However they are worded, all statements below give machine-learned estimates of the named method's results, not calculations or measurements. Some random noise has been added.

For P substituting for O immediately neighbouring interstitial Fe in anatase TiO2, estimated HSE06 gives the pair binding strength (energy by which the neutral pair lies below its separate neutral constituents) as about 2.31 eV.
For interstitial Sc directly beside substitutional Sr on the Ca site in CaF2 (Fm-3m), the estimated HSE06 pair stabilization energy (energy saved by combining two neutral defects into a neutral complex) is 0.90 eV.
The complex binding energy (sum of the two neutral formation energies minus that of the neutral pair) that estimated HSE06 assigns to a single N interstitial in the first coordination shell of a single Ga atom replacing B in cubic BN is about 0.9 eV.
Estimated binding energy (neutral pair relative to its separate neutral parts, positive if bound) for InP with H at a site normally held by P sitting right next to the Au_i defect (estimated HSE06): 1.9 eV.
What does estimated HSE06 give for the binding energy (separated minus paired, all defects neutral) of a pair of adjacent defects in WS2 (P63/mmc) comprising the S monovacancy and one Na atom in place of a host W atom? about 2.0 eV.
Turning to the W interstitial immediately neighbouring the Sc interstitial in bixbyite In2O3, the estimated HSE06 binding energy (neutral pair relative to its separate neutral parts, positive if bound) amounts to -0.90 eV.
If estimated HSE06 is used for the nearest-neighbour configuration of Be substituting for Mo and substitutional Si on the S site in bulk 2H-MoS2, the resulting neutral-pair binding energy (positive when the pair is more stable than its separate neutral parts) is 1.44 eV.
The entry for BeO (P63mc) with a single B interstitial sitting right next to the Pt_i defect records the estimated HSE06 defect binding energy (pair and separate parts all uncharged, positive means bound) as about 2.5 eV.
According to estimated HSE06, the neutral-pair binding energy for the first-neighbour pair formed by one Se atom in place of a host As atom and substitutional Ni on the Ga site in zinc-blende GaAs equals 0.5 eV.
According to estimated HSE06, the pairwise binding energy for the nearest-neighbour configuration of Br occupying one O site and a single Pd interstitial in α-Al2O3 (remark: all defects neutral) equals -0.1 eV.
Q: What is the estimated HSE06 complex binding energy (sum of the two neutral formation energies minus that of the neutral pair) for a defect pair in AlN with Co occupying one Al site next to the O_N substitutional defect? A: about 1.6 eV.
